Surrogate-model predictions

[surrogate HSE06] antiferrodistortive SrTiO3, beryllium-for-strontium substitution next to a hafnium-for-titanium substitution (BeSr–HfTi): E_bind for neutral defects (isolated defects minus complex) = 0.06 eV
[ML-estimated HSE06] 4H-SiC, fluorine-for-carbon substitution next to a fluorine-for-carbon substitution (FC–FC): E_bind for F_C⁰ + F_C⁰ → (F_C-F_C)⁰ (isolated defects minus complex) = 2.36 eV
[ML-HSE06] C (Fd-3m), Pt on C's site next to interstitial K: E_bind for Pt_C¹⁻ + K_i¹⁺ → (Pt_C-K_i)⁰ (isolated defects minus complex) = 2.2 eV
[surrogate HSE06] wurtzite ZnO (P63mc), interstitial Co next to interstitial Li: E_bind for Co_i²⁺ + Li_i¹⁺ → (Co_i-Li_i)³⁺ (isolated defects minus complex) = -0.86 eV